- SnS2 monolayer/TiN (110) interface: ML-r2SCAN+rVV10 with HSE06 band edges (remark: this method failed a lab check) electron barrier 0.42 eV
- Bi-II, Ca at infinite dilution: ML-r2SCAN+rVV10 heat of solution from its element -1.39 eV